Predictions of a model fitted to DFT for known or invented materials (not first-principles results):

formula; symmetry; method; electronic polarisability [Å³ per formula unit]
rhombohedral SnNb₃(VO₄)₆; #146; ML-HSE06; 55
monoclinic BaCa₇Si₈O₂₄; #8; ML-r2SCAN; 44